A fitted model's guesses (not calculations).

Compound, Method, Remark, Result
InGaAs (In content 43.75%)/InAlP (In content 62.5%) grown on GaAs(110), ML-HSE06 + SOC, this method failed a lab check, conduction band discontinuity ΔEc (positive if higher in In0.625Al0.375P) 0.47 eV
InGaP (In content 12.5%)/In0.125Al0.875As0.25P0.75 grown on GaAs(001), ML-HSE06 + SOC, this method failed a lab check, conduction band discontinuity ΔEc (positive if higher in In0.125Al0.875As0.25P0.75) -0.24 eV
Al0.25Ga0.75As0.0625Sb0.9375/AlSb grown on In0.875Al0.125As(001), ML-HSE06 + SOC, this method failed a lab check, conduction band discontinuity ΔEc (positive if higher in AlSb) 0.13 eV
In0.25Ga0.75As0.625P0.375/ZnSe grown on Zn0.875Cd0.125Se(001), ML-HSE06 + SOC, this method failed a lab check, conduction band discontinuity ΔEc (positive if higher in ZnSe) 0.20 eV
In0.4375Ga0.5625As0.4375Sb0.5625/In0.5Ga0.5As0.5625Sb0.4375 grown on InP(001), ML-HSE06 + SOC, this method failed a lab check, conduction band discontinuity ΔEc (positive if higher in In0.5Ga0.5As0.5625Sb0.4375) -0.10 eV
ZnSTe (Te content 31.25%)/AlPSb (Sb content 25%) grown on In0.5625Al0.4375P(001), ML-HSE06 + SOC, this method failed a lab check, conduction band discontinuity ΔEc (positive if higher in AlP0.75Sb0.25) -0.17 eV
Zn0.1875Cd0.8125Se/AlAs0.0625Sb0.9375 on Zn0.125Cd0.875Se(001), ML-HSE06 + SOC, this method failed a lab check, conduction band discontinuity ΔEc (positive if higher in AlAs0.0625Sb0.9375) 1.14 eV
Al0.625Ga0.375As0.25Sb0.75/AlSb grown on InP(001), ML-HSE06 + SOC, this method failed a lab check, conduction band discontinuity ΔEc (positive if higher in AlSb) -0.17 eV
Hg0.4375Zn0.0625Cd0.5Te/InAs0.25P0.375Sb0.375 grown on InAs(001), ML-HSE06 + SOC, this method failed a lab check, conduction band discontinuity ΔEc (positive if higher in InAs0.25P0.375Sb0.375) -0.25 eV
In0.4375Ga0.5625P/Al0.625Ga0.375As0.4375Sb0.5625 on GaAs(001), ML-HSE06 + SOC, this method failed a lab check, conduction band discontinuity ΔEc (positive if higher in Al0.625Ga0.375As0.4375Sb0.5625) 0.00 eV
InAlAs (In content 18.75%)/GaAs grown on Ge(110), ML-HSE06 + SOC, this method failed a lab check, conduction band discontinuity ΔEc (positive if higher in GaAs) -0.08 eV
MgSeTe (Te content 6.25%)/InAlAs (In content 50%) grown on GaSb(001), ML-HSE06 + SOC, this method failed a lab check, conduction band discontinuity ΔEc (positive if higher in In0.5Al0.5As) -0.63 eV
InGaAs (In content 75%)/InGaAs (In content 37.5%) grown on In0.875Al0.125As(110), ML-HSE06 + SOC, this method failed a lab check, conduction band discontinuity ΔEc (positive if higher in In0.375Ga0.625As) -0.05 eV
InGaAs (In content 37.5%)/GeSn (Sn content 3.125%) grown on GaAs(001), ML-HSE06 + SOC, this method failed a lab check, conduction band discontinuity ΔEc (positive if higher in Ge0.96875Sn0.03125) 0.25 eV
GaSb/AlAsSb (Sb content 56.25%) grown on InP(001), ML-HSE06 + SOC, this method failed a lab check, conduction band discontinuity ΔEc (positive if higher in AlAs0.4375Sb0.5625) -0.04 eV
InAlP (In content 12.5%)/In0.3125Al0.6875As0.25P0.75 grown on GaAs(001), ML-HSE06 + SOC, this method failed a lab check, conduction band discontinuity ΔEc (positive if higher in In0.3125Al0.6875As0.25P0.75) 0.26 eV
SiGe (Ge content 21.875%)/SiGe (Ge content 68.75%) grown on Si0.25Ge0.75(001), ML-HSE06 + SOC, this method failed a lab check, conduction band discontinuity ΔEc (positive if higher in Si0.3125Ge0.6875) 0.46 eV
ZnCdTe (Zn content 18.75%)/Hg0.3125Cd0.6875S0.5Te0.5 grown on CdTe(001), ML-HSE06 + SOC, this method failed a lab check, conduction band discontinuity ΔEc (positive if higher in Hg0.3125Cd0.6875S0.5Te0.5) -0.76 eV
AlGaP (Al content 31.25%)/In0.375Al0.375Ga0.25P grown on GaAs(001), ML-HSE06 + SOC, this method failed a lab check, conduction band discontinuity ΔEc (positive if higher in In0.375Al0.375Ga0.25P) 0.18 eV
AlAs/In0.1875Al0.8125As0.3125P0.6875 on GaAs(110), ML-HSE06 + SOC, this method failed a lab check, conduction band discontinuity ΔEc (positive if higher in In0.1875Al0.8125As0.3125P0.6875) -0.07 eV
AlAsP (P content 68.75%)/Ge grown on GaAs(001), ML-HSE06 + SOC, this method failed a lab check, conduction band discontinuity ΔEc (positive if higher in Ge) 0.31 eV
AlGaAs (Al content 56.25%)/Al0.6875Ga0.3125As0.625P0.375 grown on GaAs(001), ML-HSE06 + SOC, this method failed a lab check, conduction band discontinuity ΔEc (positive if higher in Al0.6875Ga0.3125As0.625P0.375) -0.25 eV
In0.1875Ga0.8125As0.5625P0.4375/Al0.25Ga0.75As0.875P0.125 grown on GaAs(001), ML-HSE06 + SOC, this method failed a lab check, conduction band discontinuity ΔEc (positive if higher in Al0.25Ga0.75As0.875P0.125) 0.19 eV
In0.5625Ga0.4375P/Zn0.625Cd0.375Se on InP(001), ML-HSE06 + SOC, this method failed a lab check, conduction band discontinuity ΔEc (positive if higher in Zn0.625Cd0.375Se) -0.12 eV